Properties predicted by machine learning (not first-principles results):

## Mo2B on Si(110), with segregated S
ML-DFT (r2SCAN) results
specific interfacial energy: 0.96 J/m^2

## orthorhombic Sm2MgO4 (Ibam), at 300 K
ML-DFT (r2SCAN) results
monoisotopic lattice thermal conductivity: 3.8 W/m·K

## tetragonal Ta2CuSi2 (P4/mbm)
ML-DFT (r2SCAN) results
formation energy from the elements: -0.33 eV/atom

## tetragonal Ba4ScO4 (I4/m)
ML-DFT (r2SCAN) results
plasma frequency: 1.98 eV

## KZnNpSe3 (Cmcm)
ML-r²SCAN+rVV10 results
formation energy from the elements: -1.47 eV/atom

## Nb2PdSe2S4 (C2/m), (100) surface
ML-DFT (r2SCAN) results
work function φ: 5.63 eV

## rhombohedral NaInSe2(10-11)/orthorhombic SrCaGe(001) interface
ML-r²SCAN+rVV10 results
remark: this method failed a lab check
separation work: 1.15 J/m^2

## monoclinic K3AsO4 (P2/c)
ML-r²SCAN+rVV10 results
B_0: 39.1 GPa

## ScRuRhIn (F-43m)
ML-DFT (r2SCAN) results
plasma frequency: 4.89 eV

## AlAs0.6875Sb0.3125/In0.5625Al0.1875Ga0.25As on InAs(001)
ML-HSE06 + spin-orbit coupling results
remark: this method failed a lab check
valence band offset of the first layer with respect to the second layer: -0.02 eV

## V3P8Ir3 (P-3)
ML-DFT (r2SCAN) results
plasma frequency: 1.83 eV

## monoclinic silicon arsenide (SiAs) (C2/m), selenium-on-arsenic substitution, in the growth that favours it most
ML-r²SCAN+rVV10 with HSE06 band edges results
remark: further charges may be stable
defect formation energy with E_F halfway between the VBM and CBM: 0.94 eV

## cubic Ir3Sn7 (Im-3m), neutral tin vacancy defect, Sn-rich
ML-DFT (r2SCAN) results
formation energy: 0.92 eV

## triclinic Sc3Zr7C9(1-10) surface (P1)
ML-DFT (r2SCAN) results
surface energy: 1.63 J/m^2

## InAlP (In fraction 0.6875)/In0.3125Al0.6875As0.6875P0.3125 heterojunction, strained to GaP0.875Sb0.125 (110)
ML-HSE06 + spin-orbit coupling results
remark: this method failed a lab check
conduction band offset of the second layer with respect to the first layer: -0.10 eV

## monoclinic scandium dioxide (ScO2) (P2_1/c), nitrogen-on-oxygen substitution, in the growth that favours it most
ML-r²SCAN+rVV10 with HSE06 band edges results
remark: further charges may be stable
defect formation energy with E_F halfway between the VBM and CBM: 3.72 eV